These calculated values have been blurred a little, so none is exact.

For diffusion of interstitial copper in zinc(II) oxide (P63mc, wurtzite, +1 charge state), we find the approximate r²SCAN upper limit of the migration energy for three-dimensional diffusion to be about 0.48 eV.
The Ec − EF at the interface for P-6m2 ZrTe(10-10) on C2/c CaGa4O7(110) (remark: this method failed a lab check: a barrier's change between two metals on one substrate), according to approximate r2SCAN+rVV10 with HSE06 band edges, is 1.83 eV.
The short answer is that the approximate HSE06 pairing energy (neutral defects, positive = bound) for Al on Hf's site next to Sn on Hf's site in monoclinic HfO2 (P21/c) is about -0.71 eV.
Question: For the Ca impurity in Ta at T = 900 K, what is the intergranular segregation free energy in approximate r²SCAN? Answer: -1.6 eV.
Entry for Be substituting for Al or Ga at the AlAs/GaAs(001) interface (1.56×10¹⁴/cm²): approximate HSE06 segregation energy from bulk GaAs = 0.03 eV.
The approximate r²SCAN number for the pairing energy ((Y_{Al}-N_{i})^+1 formed from Y_{Al}^0 + N_{i}^+1, positive = bound) of a defect pair of the nitrogen self-interstitial and an yttrium dopant on an aluminum site in w-aluminium nitride is 0.3 eV.
